Estimates for ideal, clean interfaces

Formula	Theory	Remark	Work of separation (WoS) [J m-2]
PdGe(101)/cubic CuI(110) junction	ML-r²SCAN+rVV10	this method failed a lab check: work of separation	0.92